Values estimated by a neural network for real and hypothetical materials:

orthorhombic La2TiSb9 in Cmce by ML-r2SCAN meta-GGA => 400–700 nm absorption cross section per volume of a sphere in water in the small-particle limit 11.9 μm²/μm³
tetragonal CaFeSbF in P4/nmm, T/K = 300 by ML-r2SCAN meta-GGA => ρc_v 2.06 MJ/(m³ K)
BiSc3Ir2 in I4/mmm by ML-r²SCAN+rVV10 => R at λ = 650 nm 53.4 %
orthorhombic Rb3Li3Th3Sn4Ge6Te19 in Cmcm by ML-r²SCAN+rVV10 => valence band DOS mass 1.00 m0
trigonal Ba2RhRuO6(0001) surface in P-3m1 by ML-r2SCAN meta-GGA => position of filled surface states above the valence band edge 0.194 eV
tetragonal Li3SbSe4 in I-42m by ML-r²SCAN+rVV10 => stiffness matrix element C66 14.7 GPa
rhombohedral Mn2PtPb in R32 by ML-DFT (PBEsol) => absolute spin polarisation at the Fermi level 1.3 %
trigonal TaTi9V2Zn6 in P-3m1 by ML-r2SCAN meta-GGA => net spin moment 0.001 μB/atom
monoclinic C18H16N4Au in C2/c by ML-r²SCAN+rVV10 => cohesive energy Ec including the spin-orbit interaction 5.05 eV/atom
PtGeSi in P4/nmm by ML-r2SCAN meta-GGA => ε2 at 633 nm 15.2
melt-quenched amorphous iron-nitrogen-fluorine (22 at.% Fe, 55 at.% N and 23 at.% F, 2.553 g/cc) by ML-r²SCAN with HSE06's shift (remark: a learned potential made the glass; this method failed a lab check) => refractive index at 633 nm 2.397
monoclinic Zn6InSiSn2 in P2_1/m by ML-r2SCAN meta-GGA => 700–1350 nm absorption cross section per volume of a sphere in water in the small-particle limit 2.17 μm²/μm³